| Formula | Space group | Case | Theory | Remark | Result |
|---|---|---|---|---|---|
| amorphous Hf14.3Ti11.2Al9.4O65.1 | - | - | ML-r²SCAN+rVV10 | a learned potential made the glass | per-atom formation energy -3.47 eV/atom |
| Mg3In8Ga | C2 | (120) surface | ML-r2SCAN meta-GGA | - | surface energy γ 0.49 J/m^2 |
| orthorhombic Y11Mg9Co4 | C222 | - | ML-r2SCAN meta-GGA | - | shear modulus μ 22.6 GPa |
| Hf(0001) on Ca-ended CaZrO3(010) (orthorhombic perovskite structure) | - | - | ML-r²SCAN+rVV10 | this method failed a lab check | interfacial work of separation 1.68 J/m^2 |
| CdInSbTe | R3m | F on Te's site, in the growth that favours it most | ML-r²SCAN+rVV10 with HSE06 band edges | further charges may be stable | defect formation energy at mid-gap 1.27 eV |
| monoclinic AgGeSbSe3 | P21 | - | ML-r²SCAN and r²SCAN+rVV10 | - | static εr 25.9 |
| crystalline GaMo on amorphous HfO2 with 7 O/nm² between them | - | - | ML-r2SCAN meta-GGA | a learned potential made the glass; this method failed a lab check | effective work function 4.63 eV |
| orthorhombic Cu2AgZn3 | Immm | - | ML-DFT (PBEsol) | - | formation energy -0.06 eV/atom |